Estimated by a model fitted to DFT

We ran ML-estimated HSE06 on N on Ge's site next to interstitial Co in diamond-cubic Ge (Fd-3m) and found that its binding energy (positive if they attract) (N_Ge(-1) + Co_i(+1) → N_Ge–Co_i(0)) is 1.14 eV. We ran ML-estimated HSE06 on the 1NN complex of an interstitial Cl atom with one Al atom in place of a host Sn atom in α-SnO (P4/nmm) and found that its binding energy of the pair in charge state +1 is 0.66 eV. When Sr substituting for Mg and S at a site normally held by O side by side in rock-salt MgO is calculated with ML-estimated HSE06 (remark: shallow levels aren't counted), the position of the +2/+1 level above the VBM is 0.77 eV. We ran ML-predicted HSE06 on Li on the In sublattice directly beside an extra H atom between lattice sites in bixbyite In2O3 and found that its binding energy (attraction positive) for Li_In(-2) + H_i(+1) → Li_In–H_i(-1) is 1.56 eV. We ran ML-predicted r2SCAN on vacancy-mediated As_O (V_O partner), q = +1 in SrTiO3 (I4/mcm) (tetragonal) and found that its migration barrier is 1.5 eV. When Ta occupying one In site and C at an interstitial site side by side in zinc-blende InP is calculated with ML-predicted HSE06 (remark: shallow levels aren't counted), the transition level above valence band (+1/0) is 1.01 eV. We ran surrogate HSE06 on one Ta atom in place of a host Al atom immediately neighbouring one Na atom in an interstitial position in θ-Al2O3 (C2/m) (remark: shallow levels aren't counted) and found that its thermodynamic charge transition level (+3/+2) from the valence band is 3.51 eV. When the 0 state of interstitial Ti in SiC (P63mc) (4H) is calculated with estimated HSE06, the migration barrier is 2.69 eV. We ran estimated HSE06 on the nearest-neighbour pair of substitutional Sb on the Si site and the Be_Si substitutional defect in zircon, ZrSiO4 (remark: shallow levels aren't counted) and found that its energy of the -1/-3 transition above the valence band top is 5.27 eV. We ran estimated HSE06 on the N_Si-Na_i pair in diamond cubic Si and found that its binding energy for E_F pinned at mid-gap is 0.8 eV. When the F_N-Sn_Ga pair in wurtzite GaN (P63mc) is calculated with ML-HSE06 (remark: shallow levels aren't counted), the +3/+1 level relative to the VBM is 1.44 eV. When C migration by the vacancy mechanism in Si2N2O (Cmc21) (orthorhombic, on N's site, paired with a vacancy of N, charge +2) is calculated with ML-predicted HSE06, the kinetic barrier to long-range diffusion is 3.96 eV. When a K_i interstitial beside Sn on the Si site in alpha-quartz SiO2 (P3221) is calculated with ML-predicted HSE06, the binding energy for Sn_Si(0) + K_i(-1) → Sn_Si–K_i(-1) is 3.42 eV. We ran ML-HSE06 on an extra Li atom between lattice sites and one As atom in place of a host C atom side by side in diamond (C) and found that its pair binding energy for a Fermi level at mid-gap is -0.92 eV. When the nearest-neighbour configuration of substitutional As on the O site and an extra Cl atom between lattice sites in rutile SnO2 (P42/mnm) is calculated with surrogate HSE06, the binding energy for As_O(+5) + Cl_i(+1) → As_O–Cl_i(+6) is -0.93 eV. We ran ML-estimated HSE06 on a single N atom replacing O and P at a site normally held by Hf side by side in HfSiO4 (I41/amd) and found that its binding energy (positive if they attract) (N_O(+4) + P_Hf(+1) → N_O–P_Hf(+5)) is 0.51 eV.